Estimates for ideal, clean interfaces

Cmcm YGe(010)/Pnma SrZrO3(001) by surrogate r2SCAN+rVV10 (remark: this method failed a lab check: work of separation) → work of separation 1.37 J m-2
P-3m1 Ta2C(01-11) on P63/mmc Lu(10-11) by surrogate r2SCAN+rVV10 → work of separation 3.43 J m-2